Machine-learning estimates, not calculations

Calculations on a chlorine atom occupying a nitrogen site paired with a P_N substitution in wurtzite GaN (space group P63mc) with ML-predicted HSE06 (remark: shallow levels aren't counted) yield a CBM-referenced depth of ε(+2/0) of 0.21 eV.